Crystal	Symmetry	Case	Functional	Remark	Result
AgMgNaF6	#15	(011) surface plane, from the bulk band edges	ML-DFT-HSE06	-	ionization potential (IP) 9.98 eV
TiN (110)/PtSe2 monolayer junction	-	-	ML-r²SCAN+rVV10	-	unrelaxed work of separation W_sep 1.72 J/m^2
β-PbTeO3	-	at 300 K	ML-DFT-r2SCAN	-	isotopically pure lattice thermal conductivity 0.77 W/(m K)
Ba3BeTa2O9	#164	(10-10) surface plane	ML-r²SCAN+rVV10	-	surface energy σ 1.19 J/m^2
film of cubic Cu (111) on SiO2 (110) [I-42d]	-	-	ML-r²SCAN+rVV10	this method failed a lab check	work of interfacial separation 1.49 J/m^2
a-Ba0.73Nb0.27O1.405	-	-	ML-r²SCAN+rVV10	a learned potential made the glass	elastic modulus (E) 41.9 GPa
film of Ag3In on AlP (001)	-	-	ML-DFT-r2SCAN	-	specific interface energy γi 0.89 J/m^2
AuPtAl4	P4/mmm	-	ML-DFT-r2SCAN	-	formation energy -0.70 eV atom⁻¹